Rough figures, taken from calculations and perturbed at random.

With the approximate HSE06 functional, the metastable (0/+) level relative to the valence band maximum for the H<sub>i</sub>-C<sub>O</sub> associate in monoclinic HfO<sub>2</sub> works out to about 3.4 eV.
For a system consisting of a-Ti<sub>0.50</sub>(Si,Ge)0.50/Si<sub>0.5</sub>Ge<sub>0.5</sub> (wide contact sample 7, dopant: S on Ge, plane 3, site 6, NN: 1 Ge, 3 Si), the approximate HSE06+SOC electron Schottky barrier shift Δφ<sub>Bn</sub> is about -0.3 eV.
The approximate HSE06+SOC prediction for the conduction band offset E<sub>c</sub>(second layer) − E<sub>c</sub>(first layer) of GaSb/GaAs0.125Sb0.875 on GaSb(001) is about -0.12 eV.
This section concerns the Y<sub>Hf</sub>-Sr<sub>Hf</sub> associate in ordered Hf<sub>0.5</sub>Zr<sub>0.5</sub>O<sub>2</sub> (Pc, monoclinic, an ordered alloy) (remark: the host may rearrange around Sr_Hf–Y_Hf(+1)), whose (0/+) level relative to the valence band maximum in approximate PBE0 is about 1.22 eV.
In approximate r2SCAN, the segregation energy at the most favorable site associated with the Pd impurity in Ir at T = 500 K is -0.52 eV.
Property: interface segregation energy E<sub>seg</sub> with respect to bulk Ge; system: Te replacing Ge or Si at the interface between Ge and the Si(110) substrate (0.8×10¹⁴ per cm²); approximate r2SCAN value: about 0.11 eV.
